Estimates, from a fitted model

Columns: ML-estimated band gap [eV]; ML-estimated average volume per atom [Å³ per atom]; ML-estimated rigidity modulus [GPa]; ML-estimated bulk modulus [GPa]
AsH₂NaO₅Zn | 4.60 11.51 22.9 47
BN₀.₉₉S₀.₀₁ | 5.95 6.95 289 290
Mg₀.₉₂In₀.₂Ga₁.₈O₄ | 4.93 10.51 82 180
CsCoC3N3 | 3.55 18.01 17.0 33
YC6S6 (space group R-3c) | 3.22 22.0 7.7 16
K2SrSnO4 | 4.04 15.86 45.1 79
Cu1.8Fe1.2SnSe4 | 1.12 23.1 21.8 58
KSn2As3 | 0.75 29.1 16.2 29